Estimated by a model fitted to DFT

ML-r2SCAN+rVV10 gives face-centered cubic Ag(110) with a cubic YMg(100) overlayer a work of interfacial separation of 2.48 J/m^2. ML-r2SCAN+rVV10 predicts that Ca(111) on LaInO3(010) (orthorhombic perovskite structure) (remark: this method failed a lab check: a work of adhesion's change between two substrates) has a work of separation (WoS) of 3.53 J/m^2. ML-r2SCAN+rVV10 predicts that hexagonal Ru(10-11) with an orthorhombic HfSi(110) overlayer has a work of interfacial separation of 4.39 J/m^2. ML-r2SCAN+rVV10 predicts that Fm-3m Au(111) on Cmcm LaRh(111) has a work of interfacial separation of 2.38 J/m^2. ML-r2SCAN+rVV10 gives P-3m1 SiTe2(10-10) on P63/mmc Pt2Si3(0001) a work of interfacial separation of 1.61 J/m^2. ML-r2SCAN+rVV10 gives rhombohedral NaNO3(11-20) with a hexagonal BaAg5(10-10) overlayer (remark: this method failed a lab check: work of separation) a work of interfacial separation of 0.92 J/m^2. ML-r2SCAN+rVV10 predicts that cementite-type Cr3C(010) with an orthorhombic PdGe(101) overlayer has a work of interfacial separation of 4.19 J/m^2. ML-r2SCAN+rVV10 gives P-6m2 NbN(10-12) on Fd-3m PrMg2(110) a work of interfacial separation of 3.42 J/m^2. ML-r2SCAN+rVV10 predicts that K(110) on SrO(001) (rock salt structure) (remark: this method failed a lab check: a work of adhesion's change between two substrates) has a work of separation (WoS) of 0.3 J/m^2. ML-r2SCAN+rVV10 gives Ir(111) bonded to LiF(110) (remark: this method failed a lab check: a work of adhesion's change between two substrates) a work of separation (WoS) of 0.63 J/m^2. ML-r2SCAN+rVV10 predicts that trigonal SnSe2(0001) with a cubic ZrC(100) overlayer (remark: this method failed a lab check: work of separation) has a work of interfacial separation of 1.18 J/m^2. ML-r2SCAN+rVV10 predicts that fcc Au(100) with a hexagonal Zr3Al3C5(0001) overlayer has a work of interfacial separation of 3.11 J/m^2. ML-r2SCAN+rVV10 gives P3121 IrGe4(0001) on R-3 CaSnO3(01-12) (remark: this method failed a lab check: work of separation) a work of interfacial separation of 1.32 J/m^2. ML-r2SCAN+rVV10 gives orthorhombic BaCO3(101) with a fcc Co(100) overlayer (remark: this method failed a lab check: work of separation) a work of interfacial separation of 0.46 J/m^2. ML-r2SCAN+rVV10 predicts that cubic CdS(110) with a cubic VN(100) overlayer (remark: this method failed a lab check: work of separation) has a work of interfacial separation of 0.65 J/m^2. ML-r2SCAN+rVV10 gives P63/mmc ScTe(10-13) on I4/mmm Pt2Si(101) a work of interfacial separation of 2.69 J/m^2. ML-r2SCAN+rVV10 gives tetragonal LaOF(101) with a pyrochlore Bi2Ir2O7(111) overlayer (remark: this method failed a lab check: work of separation) a work of interfacial separation of 0.99 J/m^2. ML-r2SCAN+rVV10 predicts that Mg(0001) bonded to BaWO4(101) (remark: this method failed a lab check: a work of adhesion's change between two substrates) has a work of separation (WoS) of 0.4 J/m^2. ML-r2SCAN+rVV10 gives Cccm SrGa2Te4(010) on Fm-3m HgF2(111) a work of interfacial separation of 1 J/m^2. ML-r2SCAN+rVV10 gives orthorhombic Ir2Si(001) with a fcc Cu(111) overlayer a work of interfacial separation of 3.35 J/m^2. ML-r2SCAN+rVV10 predicts that Pm-3m KMgF3(110) on P63mc GaN(11-20) has a work of interfacial separation of 0.91 J/m^2. ML-r2SCAN+rVV10 gives cubic Mo3Si(100) with a cubic Ir(100) overlayer a work of interfacial separation of 5.45 J/m^2. ML-r2SCAN+rVV10 gives cubic Cs2TeBr6(100) with a tetragonal TaO2(110) overlayer (remark: this method failed a lab check: work of separation) a work of interfacial separation of 0.61 J/m^2. ML-r2SCAN+rVV10 predicts that cubic RuAl(100) with a hexagonal Tc(10-10) overlayer has a work of interfacial separation of 5.34 J/m^2.